compound	space group	system	theory	remark	result
beta-Ca3Al2N4	-	Mn_{Al}	ML-r²SCAN with HSE06 band edges	further charges may be stable	trap level E_t − E_v (0/1+) 1.7 eV
NaGeZn12C12H9	P1	-	ML-HSEsol	-	estimated VBM–CBM gap 1.4 eV
Nb1 Sn1 Ti1	Cmcm	(130) surface	ML-DFT-r2SCAN	-	work function φ 4.1 eV
B12 C10 Co14 Pt5 Y6	R-3m	-	ML-r²SCAN+D4	-	E_f -0.4 eV/atom
Ge6 Li1 O12	P1	-	ML-DFT-HSE06	-	estimated VBM–CBM gap 2.8 eV
Ag1 C1 Sc3	R-3c	-	ML-DFT-PBEsol	-	bulk modulus B 96 GPa
La2 O13 Ti5	Pba2	(001) surface	ML-DFT-r2SCAN	-	surface energy γ 1.1 J/m2
Zn0.4375Cd0.5625S0.25Te0.75/Al0.125In0.875P heterojunction, coherently strained to (001)-oriented GaSb	-	-	ML-HSE06+SOC	this method failed a lab check	conduction band offset of the second layer with respect to the first layer -0.2 eV
tetragonal Tm2Ge2O7	-	(001) surface	ML-DFT-r2SCAN	-	surface energy γ 1.3 J/m2
PtAl2/InGaP2 (110) interface	-	-	ML-DFT-r2SCAN	-	interfacial energy 0.9 J/m2
Cr2 Na3 Se6 Ti1	C2/m	-	ML-DFT-r2SCAN	-	electron band mass 1.5 m0
V3Si on diamond(111)	-	-	ML-r²SCAN with HSE06 band edges	this method failed a lab check	E_c − E_F at the interface 3.9 eV
Ba1 Fe2 Ge2	Pnma	(110) surface	ML-DFT-r2SCAN	-	surface energy γ 0.9 J/m2
C3 F22 P6 W1	P6_3/mmc	-	ML-r²SCAN+rVV10	-	estimated VBM–CBM gap 2.0 eV
Zr6C3Te2	C2/m	neutral Te vacancy, Te-rich	ML-DFT-r2SCAN	-	E_f 3.3 eV
Ca1 La2 Mo1 O6	R-3	-	ML-DFT-r2SCAN	-	electron band mass 5 m0